Values estimated by a neural network

We ran ML-hybrid DFT (HSE06) on iron at the strontium position in strontium yttrium sulfide SrY2S4 in No. 63 (remark: further charges may be stable) and found that its transition level above valence band (+1/0) is 0.67 eV.
We ran ML-r²SCAN with HSE06 band edges on an Ir2P/ZnSe(001) Schottky contact (remark: this method failed a lab check) and found that its electron barrier is 1.26 eV.
When a ScGa2/BeTe(110) Schottky contact is calculated with ML-DFT (r2SCAN), the interface energy is 0.30 J/m².
When the (104) face of ordered AlSb0.5As0.5 in No. 115 is calculated with ML-r²SCAN+rVV10, the ionization potential is 5.24 eV.